Rough figures, taken from calculations and perturbed at random.

Applied to the Hᵢ-Hᵢ associate in sinoite (Si₂N₂O) (remark: the host may rearrange around H_i–H_i(-2)), approximate HSE gives the metastable transition level below conduction band (-1/-2) as about 3.78 eV.
Property: binding energy (positive if they attract) (Hf_Si(0) + Mg_Si(-1) → Hf_Si–Mg_Si(-1)); system: Hf on Si's site next to Mg on Si's site in α-quartz SiO2 (P3221); approximate r²SCAN value: 0.9 eV.
The approximate HSE result for the transition level below conduction band (+2/0) of the Hᵢ-Al(Zn) associate in wurtzite ZnO (P6₃mc) (remark: at or just beyond a band edge in HSE06) is about 0.4 eV.
The approximate r²SCAN data give the vacancy formation energy for diffusion of the Zr(Ti)-V(Ti) complex in hcp Ti as 2.3 eV.
Checked the approximate HSE top of the highest hop in which the guest moves for diffusion of the P(Si)-V(Si) complex in 3C-SiC (neutral, unpaired electrons: 1) and got 5.12 eV.
With approximate HSE06+SOC, the electron barrier from the first layer into the second for the AlAs₀.₈₇₅P₀.₁₂₅/Al₀.₆₈₇₅Ga₀.₃₁₂₅As heterojunction (substrate: GaAs(001)) is 0.10 eV.
For the energy relative to the main interface site (in place of Si, in the second atomic layer of Si0.75Ge0.25) for gallium occupying Ge or Si lattice sites at the interface of Si₀.₇₅Ge₀.₂₅ on (110)-oriented silicon (areal density 1.19 × 10¹⁴ cm⁻²) (remark: the alloy is an ordered stand-in), the approximate HSE value is -0.05 eV.
Within approximate r²SCAN+rVV10 with HSE06 band edges, the electron barrier from the lower sheet into the upper for 1L-BiOCl/1L-WSeS comes to about -0.4 eV.
The binding energy (positive if they attract) (H_i(+1) + O_i(0) → H_i–O_i(+1)) for the Oᵢ-Hᵢ associate in bixbyite In₂O₃ (Ia-3), according to approximate HSE, is about 0.22 eV.
According to approximate r²SCAN with HSE06 band edges, the hole barrier for Ni/ZnO(000-1) (remark: this method failed its lab check) equals about 2.40 eV.
For the binding energy (positive if they attract) (Si_Al(+1) + v_O(+2) → Si_Al–v_O(+3)) of Si on Al's site next to a vacancy of O in rhombohedral LaAlO3 (R-3c), approximate HSE yields 0.1 eV.
Based on approximate r²SCAN, the migration barrier (within the (0 1 0) plane) for diffusion of the La(Hf)-V(Hf) complex in polar orthorhombic HfO₂ (-5 charge state) (remark: The r2SCAN search in 96 sites also met a path whose top is at only about 2.7 eV) is estimated at 3.5 eV.
